Source of all values: a machine-learned model estimating the named method's output, not calculations or measurements. Some random noise has been added.

For the relaxed work of adhesion for Ca(001) on WC-terminated ζ-Fe2N-type W2C(110) with boron impurities at 1.7e14 cm⁻² trapped beneath the film (remark: not checked against measurements), the estimated r2SCAN value is about 2.3 J/m^2.
The estimated r2SCAN prediction for the film-substrate work of separation (including relaxation, with the impurity remaining on the surface where it is more stable) of Pd(111) on A-type sesquioxide-type La2O3(0001) with 1.3e15 nitrogen atoms per square centimetre where the two meet (remark: not checked against measurements) is 0.0 J/m^2.
Here the impurity-modified work of separation for the interface between Sn(100) and rock salt-type LiF(001) containing 5.6 atoms/nm² of hydrogen (remark: this method failed a lab check: a work of adhesion's change between two substrates) is given by estimated r2SCAN+rVV10 as 0.4 J/m^2.
In this work, the work of separation after relaxation for Mg(0001)/calcium hexaboride-type LaB6(111) with 10.1 atoms of carbon per square nanometre between film and substrate (remark: not checked against measurements) at the estimated r2SCAN level is 1.24 J/m^2.
We consider TiAl(101) on TaN-terminated ε-Fe2N-type Ta2N(11-21) with a sheet density of 3.9e14 nitrogen atoms per cm² trapped beneath the film (remark: this method has passed no lab check, and failed one on pairs that react), for which the estimated r2SCAN+rVV10 relaxed separation energy per unit area is 3.19 J/m^2.
The estimated r2SCAN prediction for the interfacial work of separation of Ca(001) on WC-terminated ζ-Fe2N-type W2C(110) with 13.4 atoms/nm² of chlorine between them (remark: not checked against measurements) is 0.78 J/m^2.
The work of adhesion (energy per area to part the interface into relaxed surfaces, leaving the impurity where the energy is lower) obtained with estimated r2SCAN+rVV10 for N-terminated TaN(10-12) (tungsten carbide type) coated with W(110), with an amount of oxygen equivalent to 1.00 ML at the boundary (remark: this method has passed no lab check, and failed one on pairs that react) is 1.4 J/m^2.
In this work, the work of separation (relaxed, with the impurity staying on whichever surface gives the lower energy) for the Ni(001)/Al2O3(11-20) (corundum type) boundary decorated with an amount of phosphorus equivalent to 2/3 ML (remark: not checked against measurements) at the estimated r2SCAN level is about 0.1 J/m^2.
We consider V(110) on lithium niobate-type LiTaO3(10-10) with 5.7 carbon atoms per square nanometre between them (remark: not checked against measurements), for which the estimated r2SCAN relaxed adhesion energy (work per area to split the interface, minimized over which surface keeps the impurity) is 1.4 J/m^2.
The work of separation after relaxation that estimated r2SCAN+rVV10 assigns to the interface between Nb(110) and ζ-Fe2N-type Mo2C(111) containing an amount of titanium equivalent to 1/2 ML (remark: this method has passed no lab check, and failed one on pairs that react) is about 4.4 J/m^2.
As for Ag(111) on rutile-type SnO2(100) with 4.0 atoms/nm² of fluorine between them (remark: not checked against measurements), the work of separation (relaxed, with the impurity staying on whichever surface gives the lower energy) with estimated r2SCAN comes out at about 1.3 J/m^2.
Using estimated r2SCAN, we find that the relaxed work of adhesion for the In(101)-on-Hf-terminated aluminium diboride-type HfB2(0001) interface carrying carbon at a dose of 3.9e14 cm^-2 (remark: not checked against measurements) is 2.2 J/m^2.
Question: For the Co(0001)/X2 oxyorthosilicate-type Y2SiO5(001) stack with 3.1 atoms of sulfur per square nanometre between the layers (remark: not checked against measurements), what is the work of separation after relaxation in estimated r2SCAN? Answer: about 0.9 J/m^2.
